Estimated by a model fitted to DFT

## HfSiO4 (I41/amd), B on Si's site next to interstitial Be
ML-hybrid DFT (HSE06) results
E_bind (neutral pair from neutral constituents, positive means attraction): 4.26 eV

## GaN, germanium replacing gallium neighboring manganese replacing gallium
estimated hybrid DFT (HSE06) results
E_bind (Ge_Ga (q = +1) + Mn_Ga (q = 0) -> (Ge_Ga–Mn_Ga) (q = +1), positive means attraction): 0.09 eV

## GaInO₄Zn (P2/m), aluminum replacing indium neighboring antisite gallium on the indium sublattice, an ordered alloy
estimated hybrid DFT (HSE06) results
E_bind (Al_In (q = 0) + Ga_In (q = 0) -> (Al_In–Ga_In) (q = 0), positive means attraction): -0.03 eV

## 2H-S₂W (P6₃/mmc), rhenium replacing tungsten neighboring lithium in an interstitial position
ML-predicted hybrid DFT (HSE06) results
remark: shallow levels aren't counted
E(2+/+) - E_VBM: 0.52 eV

## ZrSiO4 (I41/amd), Sn on Si's site next to interstitial H
estimated hybrid DFT (HSE06) results
E_bind (Sn_Si (q = 0) + Hᵢ (q = +1) -> (Sn_Si–Hᵢ) (q = +1), positive means attraction): 0.2 eV

## cubic SZn, cadmium replacing zinc neighboring sodium replacing zinc
ML-predicted hybrid DFT (HSE06) results
E_bind (Cd_Zn (q = 0) + Na_Zn (q = -1) -> (Cd_Zn–Na_Zn) (q = -1), positive means attraction): 0.01 eV

## HfO₂ (P2₁/c), tungsten hopping between interstitial positions, monoclinic, q = +1
ML-DFT (r2SCAN) results
migration barrier: 2.98 eV

## AlAs, phosphorus replacing aluminum neighboring copper in an interstitial position
surrogate hybrid DFT (HSE06) results
E_bind (P_Al (q = 0) + Cuᵢ (q = +1) -> (P_Al–Cuᵢ) (q = +1), positive means attraction): 0.69 eV

## 4H-CSi (P6₃mc), vacancy on the carbon sublattice neighboring fluorine in an interstitial position
ML-estimated hybrid DFT (HSE06) results
remark: shallow levels aren't counted
E(+/0) - E_VBM: 1.92 eV

## monoclinic Ga₂O₃, iron replacing gallium neighboring yttrium replacing gallium
estimated hybrid DFT (HSE06) results
E_bind (neutral pair from neutral constituents, positive means attraction): 0.06 eV

## O₃Y₂ (Ia3̄), V_O-mediated As_O diffusion, bixbyite, q = +1
ML-estimated hybrid DFT (HSE06) results
migration barrier: 2.22 eV

## NiSi (Pnma), V_Ni-mediated Ag_Ni diffusion, orthorhombic
ML-DFT (r2SCAN) results
migration barrier: 2.46 eV